Surrogate-model predictions

## wurtzite AlN (P63mc), V_Al-N_i complex
ML-predicted HSE06 results
remark: shallow levels aren't counted
position of the +1/0 level above the VBM: 1.67 eV

## monoclinic HfO2 (P21/c), C_O-P_Hf pair
surrogate HSE06 results
remark: shallow levels aren't counted
location of ε(+5/+3) above the valence band edge: 2.21 eV

## 4H-SiC, Mg on Si's site next to Si on C's site
ML-estimated HSE06 results
remark: shallow levels aren't counted
ε(+2/0) − E_V: 0.92 eV

## GeO2 (P3121), -1 state of Al_i, α-quartz
ML-predicted HSE06 results
activation energy for migration: 1.73 eV

## ZrO2 (P42/nmc), migration of interstitial aluminum, tetragonal, charge +1
ML-estimated r2SCAN results
rate-limiting migration barrier: 1.65 eV

## θ-Al2O3, Cl_O-H_i pair
estimated HSE06 results
remark: shallow levels aren't counted
+2/0 ionization level above the VBM: 3.75 eV

## bixbyite In2O3, complex of substitutional Be on the In sublattice and Cd on the In site
ML-HSE06 results
stabilization energy of the pair in Be_In(+1) + Cd_In(-1) → Be_In–Cd_In(0): 0.96 eV

## HfZrO4 (Pc), substitutional Br on the O site with H at an interstitial site as its nearest neighbour, an ordered alloy
ML-HSE06 results
remark: shallow levels aren't counted
E(+2/0) − E_VBM: 3.74 eV

## α-quartz SiO2, Hf_Si-Sb_Si pair
estimated HSE06 results
pair binding energy at total charge +1: 0.06 eV

## cubic BN, V_B vacancy beside Ge replacing a B atom
estimated HSE06 results
pair binding energy (Ge_B(+1) + v_B(-2) → Ge_B–v_B(-1)): 2.32 eV

## wurtzite ZnO, Mo at a site normally held by Zn and the Zn interstitial side by side
ML-estimated HSE06 results
remark: shallow levels aren't counted
location of ε(+5/+4) above the valence band edge: 0.2 eV

## zinc-blende GaAs (F-43m), 1NN complex of Mg at a site normally held by Ga with the C interstitial
ML-estimated HSE06 results
remark: shallow levels aren't counted
energy of the 0/-1 transition above the valence band top: 0.6 eV

## litharge-type SnO, single Mo atom replacing Sn next to an extra Cl atom between lattice sites
ML-estimated HSE06 results
fixed-charge binding energy for Mo_Sn(+1) + Cl_i(-1) → Mo_Sn–Cl_i(0): 0.67 eV

## hafnon (HfSiO4), Si on Hf's site next to interstitial Mn
ML-estimated HSE06 results
remark: shallow levels aren't counted
energy of the 0/-1 transition below the conduction band bottom: 2.43 eV

## silicon, nearest-neighbor pair of an O_i interstitial and substitutional O on the Si sublattice
surrogate HSE06 results
charge-conserving binding energy for O_Si(+1) + O_i(0) → O_Si–O_i(+1): 1.1 eV

## orthorhombic Si2N2O, Hf-on-Si substitution as a nearest neighbour of the Na-on-Si substitution
ML-HSE06 results
remark: shallow levels aren't counted
location of ε(-2/-3) above the valence band edge: 3.22 eV

## crystalline InGaZnO4, with Ga and Zn ordered in rows, empty In lattice site in the first coordination shell of Ge occupying one Zn site
ML-estimated HSE06 results
pair binding energy (Ge_Zn(+2) + v_In(-3) → Ge_Zn–v_In(-1)): 1.98 eV

## Si3N4 (P63/m), interstitial Hf diffusion, β-phase, charge 0
estimated r2SCAN results
migration barrier: 0.68 eV

## β-Ga2O3, complex of an As_O substitution and a H atom at an interstitial site
ML-HSE06 results
energy released by the reaction As_O(-1) + H_i(+1) → As_O–H_i(0): 0.85 eV

## fluorite CaF2, fluorine atom at an interstitial site beside substitutional lutetium on the calcium sublattice
ML-estimated HSE06 results
remark: shallow levels aren't counted
CBM-referenced depth of ε(0/-1): 0.28 eV

## zinc-blende GaSb, Al at a Ga site next to interstitial Cl
ML-predicted HSE06 results
reaction energy gain for Al_Ga(0) + Cl_i(+1) → Al_Ga–Cl_i(+1): 0.23 eV